Surrogate-model predictions

compound, method, remark, work of separation [J/m²]
β-Zr2N2S(0001) deposited on wurtzite-stannite Cu2MgSiSe4(110), ML-estimated r2SCAN+rVV10, -, 0.56
Fm-3m SrS(100) on I4/mmm Sr4As2O(001), ML-estimated r2SCAN+rVV10, -, 0.5
fluorite-type nickel disilicide (111) deposited on rhombohedral bismuth(01-12), ML-estimated r2SCAN+rVV10, -, 1
triclinic CaGe2O5(10-1) deposited on tetragonal Ba2ZrO4(110), ML-estimated r2SCAN+rVV10, -, 1.72
hexagonal LaZn5(0001) deposited on cubic tetrairon nitride (100), ML-estimated r2SCAN+rVV10, -, 3.55
P63/mmc Be(0001) on P63/mmc V2AlC(0001), ML-estimated r2SCAN+rVV10, -, 4.78
Pmmn Cu3Al(001) on R-3m Sb2Te3(0001), ML-estimated r2SCAN+rVV10, this method failed a lab check: work of separation, 0.88
trigonal Ti6O(0001) deposited on palmierite-type barium orthovanadate (0001), ML-estimated r2SCAN+rVV10, this method failed a lab check: work of separation, 1.21
tetragonal titanium trialuminide (001) deposited on β-Mo2N(001), ML-estimated r2SCAN+rVV10, -, 3.68
tetragonal Pd4Se(001) deposited on cubic scandium monoselenide (100), ML-estimated r2SCAN+rVV10, -, 2.83
Cmcm Sr3Sn2O7(100) on F-43m InP(100), ML-estimated r2SCAN+rVV10, -, 1.03
rhombohedral magnesium titanate (0001) deposited on β-TeO3(10-11), ML-estimated r2SCAN+rVV10, -, 1.31
hexagonal samarium(0001) deposited on rhombohedral Zr3O(0001), ML-estimated r2SCAN+rVV10, -, 2.91
cubic TbHg(110) deposited on rhombohedral lanthanum aluminate (01-12), ML-estimated r2SCAN+rVV10, this method failed a lab check: work of separation, 1.84
cubic nickel monoaluminide (110) deposited on β-TeO3(01-12), ML-estimated r2SCAN+rVV10, this method failed a lab check: work of separation, 4.66
fcc platinum(111) deposited on rhombohedral RbNdSe2(10-11), ML-estimated r2SCAN+rVV10, this method failed a lab check: work of separation, 1.19
orthorhombic V2B3(010) deposited on α2-Ti3Al(0001), ML-estimated r2SCAN+rVV10, -, 4.79
orthorhombic strontium zirconate (010) deposited on delafossite cuprous chromite (1-102), ML-estimated r2SCAN+rVV10, -, 1.79
hexagonal zirconium(10-11) deposited on cubic zirconium carbide (100), ML-estimated r2SCAN+rVV10, -, 3.05
hexagonal Ta2GaC(0001) deposited on cubic ruthenium aluminide (100), ML-estimated r2SCAN+rVV10, -, 6.25
fcc thorium(100) deposited on cubic zinc diselenide (110), ML-estimated r2SCAN+rVV10, this method failed a lab check: work of separation, 3.21
hexagonal lithium phosphide (0001) deposited on hexagonal CaAgP(10-10), ML-estimated r2SCAN+rVV10, -, 1.41
zinc-blende aluminum antimonide (110) deposited on orthorhombic aluminum tantalate (010), ML-estimated r2SCAN+rVV10, -, 0.74
Pm-3n Nb3Au(110) on I-43d Sc4C3(110), ML-estimated r2SCAN+rVV10, this method failed a lab check: work of separation, 3.16
rhenium diboride (10−10) covered by cerium(111), ML-estimated r2SCAN+rVV10, "this method has passed no lab check, and failed one on pairs that react", 4.17
trigonal hafnium disulfide (0001) deposited on rhombohedral KTbS2(0001), ML-estimated r2SCAN+rVV10, -, 0.29
fcc gold(111) deposited on phase III potassium nitrate (11-20), ML-estimated r2SCAN+rVV10, this method failed a lab check: work of separation, 0.4
Pd(111) on TiSi2(111) (C49 structure), ML-estimated r2SCAN+rVV10, "this method has passed no lab check, and failed one on pairs that react", 4.1
cubic lutetium monosulfide (100) deposited on cubic erbium antimonide (100), ML-estimated r2SCAN+rVV10, -, 1.08
orthorhombic nickel germanide (011) deposited on orthorhombic AlGaN2(010) [wurtzite (10-10)], ML-estimated r2SCAN+rVV10, this method failed a lab check: work of separation, 1.56
tetragonal dinickel boride (110) deposited on hexagonal zirconium(10-10), ML-estimated r2SCAN+rVV10, -, 4.64
P4/mmm CoPt(100) on P63/mmc Cd(10-11), ML-estimated r2SCAN+rVV10, -, 2.89